Machine-learning estimates, not calculations

## Pm-3n Nb3Sn(100) on P63/mmc MnAs(10-10)
ML-r2SCAN+rVV10 results
work of separation: 2.57 J m⁻²